Calculated results with some random noise added

approximate HSE06 gives a F–vacancy defect pair (FO–VZr) in ordered Hf0.5Zr0.5O2 (Pc) (long-range-ordered alloy) (remark: the host may rearrange around F_O–v_Zr(0); F_O–v_Zr can rearrange into a lower defect; v_Zr(0) can rearrange into a lower defect; the host may rearrange around v_Zr(0); v_Zr can rearrange into a lower defect) a binding energy (neutral defects, > 0 is attractive) of 4.16 eV.
approximate HSE06 predicts that a N–vacancy defect pair (NO–VO) in o-HfO2 (Pca2_1) (remark: N_O–v_O(+5) may not be converged; a level of N_O–v_O may be missing) has a binding energy (N_O[3+] + v_O[2+] → (N_O–v_O)[5+], > 0 is attractive) of -0.8 eV.
approximate HSE06 gives a Mo–Zn defect pair (MoIn–ZnIn) in bixbyite In2O3 (Ia-3) a binding energy (neutral defects, > 0 is attractive) of 2.13 eV.
approximate HSE06 gives P on Si's site next to interstitial C in diamond cubic Si (Fd-3m) a binding energy (neutral defects, > 0 is attractive) of 0.92 eV.